LaScSbTe in R3m; ML-r2SCAN+rVV10; intraband plasma frequency 3.32 eV
SbPd$_4$ in Cmme, orthorhombic; ML-r2SCAN meta-GGA; intraband plasma frequency 4.30 eV
MnHfTe$_3$ in R$\bar{3}$, rhombohedral; ML-r2SCAN+rVV10; intraband plasma frequency 0.59 eV
Cu$_2$MgGaS$_4$ in I$\bar{4}$2m, tetragonal; ML-r2SCAN meta-GGA; intraband plasma frequency 2.10 eV
Lu2Ni2Hg in P-6; ML-r2SCAN meta-GGA; intraband plasma frequency 3.87 eV
Cr$_2$Pd$_3$ in Cmcm, orthorhombic; ML-r2SCAN meta-GGA; intraband plasma frequency 2.89 eV
Ni$_3$Rh$_2$Te$_8$ in C2/m, monoclinic; ML-r2SCAN meta-GGA; intraband plasma frequency 2.89 eV
Sr2RhIrMo4 in Amm2; ML-r2SCAN meta-GGA; intraband plasma frequency 3.34 eV
MnCoMo4P5 in Cm; ML-r2SCAN meta-GGA; intraband plasma frequency 1.90 eV
ZrY$_2$Ag in P4/mmm, tetragonal; ML-r2SCAN meta-GGA; intraband plasma frequency 3.42 eV
Ba3Ni in Cmmm; ML-r2SCAN meta-GGA; intraband plasma frequency 1.99 eV
Ta12Tc6BRu5 in Pm; ML-r2SCAN meta-GGA; intraband plasma frequency 3.33 eV